Surrogate-model predictions

We ran estimated HSE06 on a phosphorus–carbon defect pair (P_Ga–C_Ga) in wurtzite gallium nitride and found that its E_bind (positive if bound) for C_Ga• + P_Ga•• → (C_Ga–P_Ga)••• is 0.07 eV.
When a defect pair of an interstitial vanadium atom and an oxygen self-interstitial in baddeleyite-type hafnium oxide is calculated with ML-HSE06, the E_bind (positive if bound) for O_i′′ + vanadium_i× → (O_i–vanadium_i)′′ is 0.37 eV.